Estimated by a model fitted to DFT

ML-predicted HSE06 run on zinc-blende BAs, mobile interstitial Sr, q = +2 finished: rate-limiting migration barrier = 1.98 eV
ML-HSE06 run on bixbyite Sc2O3, Nb atom at an interstitial site [+2] finished: rate-limiting migration barrier = 2.21 eV
estimated r2SCAN run on BeO (P63mc), -1 state of Lu on Be moving with a neighbouring V_Be, wurtzite finished: migration barrier = 2.47 eV
ML-r2SCAN run on GeO2 (P42/mnm), mobile interstitial Ar in charge state +2, rutile finished: long-range migration barrier = 0.88 eV
ML-predicted r2SCAN run on rutile TiO2, interstitially diffusing Pt in the +4 charge state finished: diffusion barrier = 1.59 eV
ML-estimated r2SCAN run on zinc-blende GaAs, 0 state of the C_As–V_As complex finished: energy barrier for diffusion (excluding formation) = 2.45 eV
ML-HSE06 run on α-Al2O3, diffusing Mn interstitials in charge state +2 finished: migration barrier = 3.24 eV
surrogate r2SCAN run on SiC (F-43m), +1 state of Cl on the Si site paired with a Si vacancy, 3C finished: diffusion barrier = 5.3 eV
ML-r2SCAN run on ZrN, Cu substituting N and migrating via a N vacancy, rock-salt finished: kinetic barrier to long-range diffusion = 3.61 eV
ML-r2SCAN run on Ga2O3 (C2/m), vacancy-mediated Ta_Ga (V_Ga partner) [-3], β-phase finished: rate-limiting migration barrier = 2.53 eV
ML-r2SCAN run on tetragonal SrTiO3, N on the O site paired with a O vacancy in the -1 charge state finished: migration barrier = 2.21 eV
ML-predicted r2SCAN run on InP (F-43m), N migration by the interstitial mechanism, zinc-blende, charge +2 finished: diffusion barrier = 1.56 eV
surrogate HSE06 run on YF3 (Pnma), Co migration by the interstitial mechanism, orthorhombic, charge +1 finished: migration barrier = 1.36 eV
estimated HSE06 run on MgO, Pt in interstitial configuration with charge +2, rock-salt finished: kinetic barrier to long-range diffusion = 1.08 eV
ML-r2SCAN run on NiSi2 (Fm-3m), F migration by the interstitial mechanism, fluorite-type finished: rate-limiting migration barrier = 0.73 eV
surrogate r2SCAN run on wurtzite AlN, +3 state of Co_int finished: hopping barrier for long-range diffusion = 2.76 eV
surrogate r2SCAN run on YOF (R-3m), Na on interstitial sites in the +1 charge state, rhombohedral finished: diffusion barrier = 1.95 eV
ML-predicted r2SCAN run on Ru (P63/mmc), Ru-site O with an adjacent Ru vacancy, hcp finished: diffusion barrier = 1.68 eV
ML-predicted HSE06 run on InGaAs2, F_As–V_As complex carrying total charge +1, ordered zinc-blende finished: migration enthalpy = 2.45 eV
ML-r2SCAN run on rock-salt TaC, Ag(Ta) diffusing via V(Ta) finished: long-range migration barrier = 4.17 eV
surrogate r2SCAN run on C (Fd-3m), Pd_C–V_C complex carrying total charge 0, diamond-cubic finished: energy barrier for diffusion (excluding formation) = 8.46 eV
ML-predicted HSE06 run on ZrO2 (P21/c), -1 state of the I_O-V_O pair, monoclinic finished: migration enthalpy = 3.18 eV
surrogate r2SCAN run on LiTaO3 (R3c), diffusing Pd interstitials, q = 0, rhombohedral finished: migration barrier = 0.69 eV
ML-predicted r2SCAN run on GaN, interstitially diffusing Cr in the +2 charge state, wurtzite finished: kinetic barrier to long-range diffusion = 1.36 eV